Predictions of a model fitted to DFT for possibly hypothetical materials (not calculations).

With ML-r²SCAN, we obtain for Mo<sub>11</sub>Cr<sub>5</sub> intermetallic (Pm) an atomization energy per atom of 4.9 eV/atom. With ML-r2SCAN+rVV10, we obtain for Cu2Cr3VS8 (R-3m) an atomization energy per atom of 4.4 eV/atom. With ML-r²SCAN, we obtain for the magnesium vanadium hafnium oxide MgV<sub>15</sub>Hf<sub>8</sub>O<sub>56</sub> (P1) an atomization energy per atom of 6.4 eV/atom. With ML-r²SCAN, we obtain for ZrGa2Al2 (C2/m) an atomization energy per atom of 4.0 eV/atom. Calculations on NaLiCdTe2 (C2/m) with ML-r2SCAN+rVV10 yield an atomization energy per atom of 2.7 eV/atom. With ML-r²SCAN, we obtain for Zr<sub>14</sub>Mn<sub>3</sub>Ni<sub>7</sub>Ir intermetallic (P2<sub>1</sub>/c) an atomization energy per atom of 5.5 eV/atom. Calculations on Ag3Bi7S12 (C2/m) with ML-r2SCAN+rVV10 yield an atomization energy per atom of 3.3 eV/atom. With ML-r2SCAN+rVV10, we obtain for LiCu<sub>2</sub>SbSe<sub>4</sub> (I-42m) an atomization energy per atom of 3.3 eV/atom. Calculations on the beryllium hafnium nitride BeHfN<sub>2</sub> (P3m1) with ML-r²SCAN yield an atomization energy per atom of 6.4 eV/atom. With ML-r²SCAN, we obtain for Ir<sub>3</sub>Pt intermetallic (P2<sub>1</sub>/m) an atomization energy per atom of 6.7 eV/atom. Calculations on Y4Nb3Ga5Cu8 (P3m1) with ML-r²SCAN yield an atomization energy per atom of 4.4 eV/atom. Calculations on the lutetium aluminum nitride LuAl<sub>35</sub>N<sub>36</sub> (P3m1) with ML-r²SCAN yield an atomization energy per atom of 5.8 eV/atom. Calculations on Gd3CoAu2 (Pnma) with ML-r²SCAN yield an atomization energy per atom of 4.6 eV/atom. Calculations on UNi<sub>2</sub>Ga intermetallic (Fm-3m) with ML-r²SCAN yield an atomization energy per atom of 4.7 eV/atom. Calculations on Al<sub>10</sub>Si<sub>2</sub>O<sub>19</sub> (Cmc2<sub>1</sub>) with ML-r²SCAN yield an atomization energy per atom of 6.4 eV/atom. With ML-r²SCAN, we obtain for the neodymium actinium beryllium oxide NdAc<sub>3</sub>Be<sub>4</sub>O<sub>10</sub> (P1) an atomization energy per atom of 6.6 eV/atom. Calculations on MgRhO(OH)<sub>2</sub>F (Cm) with ML-r2SCAN+rVV10 yield an atomization energy per atom of 4.5 eV/atom. Calculations on Zr<sub>3</sub>H<sub>4</sub>O<sub>4</sub> (P2) with ML-r²SCAN yield an atomization energy per atom of 5.7 eV/atom. Calculations on Zr<sub>12</sub>Si<sub>12</sub>O<sub>47</sub>Te (P1) with ML-r²SCAN yield an atomization energy per atom of 6.9 eV/atom. With ML-r²SCAN, we obtain for Y3Rh2Si4 (C2/m) an atomization energy per atom of 5.7 eV/atom. Calculations on Zr<sub>2</sub>Re<sub>3</sub>Os intermetallic (P-1) with ML-r²SCAN yield an atomization energy per atom of 7.4 eV/atom. With ML-r2SCAN+rVV10, we obtain for AgMoO<sub>2</sub>(PO<sub>4</sub>) (Pna2<sub>1</sub>) an atomization energy per atom of 5.2 eV/atom. Calculations on TiNi<sub>9</sub>In<sub>2</sub> intermetallic (P4/mmm) with ML-r²SCAN yield an atomization energy per atom of 4.5 eV/atom. With ML-r2SCAN+rVV10, we obtain for CdGa<sub>4</sub>Sb<sub>4</sub>S (Cm) an atomization energy per atom of 3.1 eV/atom. With ML-r2SCAN+rVV10, we obtain for the cesium magnesium titanium selenide Cs<sub>2</sub>MgTiSe<sub>4</sub> (Fddd) an atomization energy per atom of 3.9 eV/atom. Calculations on Hf3P4 (Cmmm) with ML-r2SCAN+rVV10 yield an atomization energy per atom of 6.2 eV/atom. Calculations on V2HfAs2 (P4/mbm) with ML-r²SCAN yield an atomization energy per atom of 5.0 eV/atom. Calculations on the silver scandium selenide AgScSe<sub>2</sub> (R-3m) with ML-r²SCAN yield an atomization energy per atom of 4.2 eV/atom. Calculations on CaY<sub>6</sub>Ti<sub>2</sub>V<sub>11</sub>Ge<sub>2</sub>N<sub>4</sub> (P-1) with ML-r²SCAN yield an atomization energy per atom of 5.1 eV/atom. With ML-r2SCAN+rVV10, we obtain for the potassium indium telluride KIn<sub>5</sub>Te<sub>6</sub> (P-3m1) an atomization energy per atom of 3.0 eV/atom. With ML-r²SCAN, we obtain for Ca<sub>3</sub>Au<sub>2</sub>Al<sub>3</sub> intermetallic (Cmcm) an atomization energy per atom of 3.6 eV/atom. Calculations on La<sub>2</sub>(C<sub>3</sub>H<sub>2</sub>O<sub>6</sub>)<sub>3</sub>·6H<sub>2</sub>O (R32) with ML-r2SCAN+rVV10 yield an atomization energy per atom of 4.9 eV/atom.